Machine-learning estimates, not calculations

Si₂CN₄(100) covered by Lu₂O₃(100)
functional: estimated r²SCAN+rVV10
work of separation: 1.82 J/m^2

Yb(100) covered by CuAu(110)
functional: estimated r²SCAN+rVV10
work of separation: 2.67 J/m^2

SrN₂O₆(100) covered by HfGe₂(010)
functional: estimated r²SCAN+rVV10
remark: this method failed a lab check: work of separation
work of separation: 3.56 J/m^2

CdZnTe₂(112) [zincblende (110)] covered by ScPdSb(110)
functional: estimated r²SCAN+rVV10
work of separation: 1.53 J/m^2

Ag(110) covered by NdZn(100)
functional: estimated r²SCAN+rVV10
work of separation: 2.17 J/m^2

trigonal SiO₂(10-11) covered by trigonal Pr₂O₃(0001)
functional: estimated r²SCAN+rVV10
work of separation: 2.54 J/m^2

Co(0001) on TiAl-ended Ti3AlN(111) (antiperovskite structure)
functional: estimated r²SCAN+rVV10
remark: this method has passed no lab check, and failed one on pairs that react
work of separation: 4.76 J/m^2

CuInS₂(110) covered by PrCd(110)
functional: estimated r²SCAN+rVV10
remark: this method failed a lab check: work of separation
work of separation: 2 J/m^2

NbP(101) covered by NdSb(100)
functional: estimated r²SCAN+rVV10
work of separation: 1.75 J/m^2

cubic ZrO₂(110) covered by NaBr(110)
functional: estimated r²SCAN+rVV10
work of separation: 0.51 J/m^2

SrGa₄(103) covered by TaB(111)
functional: estimated r²SCAN+rVV10
work of separation: 2.61 J/m^2

NbPd₃(112) covered by NbGa₃(101)
functional: estimated r²SCAN+rVV10
work of separation: 3.61 J/m^2